Estimated by a model fitted to DFT

{"formula": "2H-WSe2", "sg": "P63/mmc", "case": "Cu_i interstitial next to interstitial O", "xc": "surrogate HSE06", "charge-conserving binding energy for Cu_i(+1) + O_i(0) → Cu_i–O_i(+1) [eV]": 0.2}
{"formula": "alpha-quartz SiO2", "sg": "P3221", "case": "complex of N substituting for O and Zn in place of one Si atom", "xc": "ML-predicted HSE06", "binding energy with pair and constituents neutral [eV]": 2.73}
{"formula": "HfO2", "sg": "P21/c", "case": "Ru migration by the interstitial mechanism, monoclinic, charge +2", "xc": "estimated r2SCAN", "migration barrier [eV]": 3.81}
{"formula": "zinc-blende InP", "case": "nearest-neighbor pair of an extra, interstitial Cl atom and P at an In site", "xc": "ML-predicted HSE06", "charge-neutral pair binding energy [eV]": 1.53}
{"formula": "3C-SiC", "case": "Mg_C substitutional defect in the first coordination shell of a single Li interstitial", "xc": "ML-predicted HSE06", "remark": "shallow levels aren't counted", "0/-1 charge-state transition energy above the VBM [eV]": 1.23}
{"formula": "ZrSiO4", "sg": "I41/amd", "case": "F on O's site next to Zn on Si's site", "xc": "ML-HSE06", "remark": "shallow levels aren't counted", "transition level above valence band (+2/+1) [eV]": 0.16}
{"formula": "InGaZnO4", "sg": "P2/m", "case": "Ge atom occupying a Ga site next to an O_i interstitial, an ordered alloy", "xc": "estimated HSE06", "energy released by the reaction Ge_Ga(+1) + O_i(0) → Ge_Ga–O_i(+1) [eV]": -0.09}
{"formula": "HfZrO4", "sg": "Pc", "case": "single Ba atom replacing Zr with substitutional Lu on the Zr site as its nearest neighbour, an ordered alloy", "xc": "surrogate HSE06", "binding energy (positive if they attract) (between neutral defects) [eV]": 0.46}
{"formula": "diamond", "case": "+2 state of Si_i", "xc": "estimated r2SCAN", "long-range migration barrier [eV]": 2.06}
{"formula": "litharge-type SnO", "case": "one Br atom in place of a host O atom and Si at a site normally held by Sn side by side", "xc": "estimated HSE06", "complex binding energy, Br_O(+1) + Si_Sn(0) → Br_O–Si_Sn(+1) [eV]": 0.17}
{"formula": "diamond-cubic Ge", "case": "P_Ge-Ge_i pair", "xc": "ML-predicted HSE06", "binding energy with the Fermi level at the valence band's top [eV]": -0.2}
{"formula": "MgO", "sg": "Fm-3m", "case": "complex of Na on the Mg site and a Sb atom occupying a Mg site", "xc": "surrogate HSE06", "remark": "shallow levels aren't counted", "transition level for 0/-2 relative to the VBM [eV]": 5.86}
{"formula": "wurtzite GaN", "case": "nearest-neighbour configuration of a single Ge atom replacing Ga and the Ca_Ga substitutional defect", "xc": "ML-HSE06", "binding energy with pair and constituents neutral [eV]": 3.27}
{"formula": "c-BAs", "case": "Cd-on-B substitution adjacent to a single B vacancy", "xc": "surrogate HSE06", "binding energy of the pair in charge state -2 [eV]": 0.59}
{"formula": "zinc-blende AlAs", "sg": "F-43m", "case": "nearest-neighbor pair of a vacant As site and Se in place of one As atom", "xc": "estimated HSE06", "binding energy for Se_As(+1) + v_As(+1) → Se_As–v_As(+2) [eV]": -0.08}
{"formula": "c-Si", "case": "interstitial N next to interstitial Na", "xc": "ML-HSE06", "remark": "shallow levels aren't counted", "ε(+2/+1) above the valence band maximum [eV]": 0.06}